Estimates, from a fitted model

# ML-estimated volume per atom V₀ [Å³]; ML-estimated bulk modulus [GPa]
SrH2CSO3F, 12.04 38.2
KGeI3, 40.4 12.6
NaLi6Ag3O5, 11.80 64
Na0.05Li1.95O, 8.39 77
CsGdCd0.5Zn0.5Se3, 30.6 27.3
LiSi11H12O, 15.39 19.1
NaAs2F7, 15.48 15.4
Ge2Li10C6O7, 11.24 44.8
Mg2InAu, 19.75 65
SrGe5RuO8F10, 13.38 55
ScMn4Sn8, 20.0 71
La2Te2S2O13 (P-1, #2), 14.40 49.5
Zn7H10S16C2, 18.01 22.7
Ni4H6Te4O15, 11.35 52
Mg0.99Ni0.01S, 17.56 76
ScGa4AsO10, 11.50 155
Ba2GdTaO6 (I4/m, #87), 15.31 146
TbMn2Sr, 26.4 36.3
K2Ag4Zn2Te5 (P42/mnm, #136), 28.5 27.7
NdBH6, 9.34 45.5
KEu4AsPbO10, 14.99 104
Rb1.5Cs0.5ZrCl6, 30.4 12.9
As0.8Zr0.2, 19.93 90
Ca2FeBrO3 (P4/nmm, #129), 15.38 76